Mn$_2$Si$_2$Tb [I4/mmm, no. 139] | ML-r²SCAN | modulus of rigidity (G) 79 GPa
Ge$_4$S$_3$Se [P-1, no. 2], N substitutional on Se, defect formation energy minimized over growth conditions | ML-r²SCAN+rVV10 with HSE06 band edges (remark: further charges may be stable) | formation energy ΔE$_f$ with the Fermi level at the center of the bandgap 1.60 eV
cubic SrMg(100)/orthorhombic CaB$_2$O$_4$(101) | ML-r²SCAN+rVV10 with HSE06 band edges (remark: this method failed a lab check) | electron barrier height 1.35 eV
C2/c Cu6Sn5(001) on C2/m Ga2O3(100) | ML-r²SCAN+rVV10 (remark: this method failed a lab check) | interfacial work of separation 0.60 J m-2
a-(La$_2$O$_3$)$_{0.44}$(TiO$_2$)$_{0.328}$(PbO)$_{0.179}$(Sc$_2$O$_3$)$_{0.052}$ | ML-r²SCAN (remark: a learned potential made the glass) | DC dielectric constant 24.6
Ag$_2$CeCs$_2$S$_4$ [C2/m, no. 12] | ML-r²SCAN and r²SCAN+rVV10 | total (electronic + ionic) dielectric constant 12.7
(121) GeRhSi surface [Pnma, no. 62] | ML-r²SCAN | work function Φ 4.75 eV
Ag$_2$HgLa$_3$ [P4/mmm, no. 123] | ML-r²SCAN | bulk resistivity at room temperature 52 μΩ·cm
Li3V2Zn2Cd3SbO14 [P1] | ML-r²SCAN | E$_f$ -1.96 eV per atom
GeSe$_{12}$SnSr$_{10}$ [C2/m, no. 12] | ML-HSE | high-frequency relative permittivity 5.56
IrO$_4$Si [Pmn2$_1$, no. 31] | ML-r²SCAN | compression modulus 234 GPa
BaGe$_2$La [Pmmn, no. 59] | ML-r²SCAN | modulus of rigidity (G) 26.2 GPa